Approximate values from a learned model for known or invented materials:

ML-r2SCAN run on SrRu2Al3 (space group Cmcm) finished: spectral width of the hyperbolic regime = 0.000 eV